{"compound": "junction between Cd₀.₂₅Mg₀.₇₅S and In₀.₁₂₅Al₀.₃₁₂₅Ga₀.₅₆₂₅As₀.₅₆₂₅P₀.₄₃₇₅ on AlAs₀.₈₁₂₅P₀.₁₈₇₅(001)", "method": "ML-HSE06 + spin-orbit coupling", "remark": "this method failed a lab check", "valence band offset E_v(first layer) − E_v(second layer) [eV]": -1.9}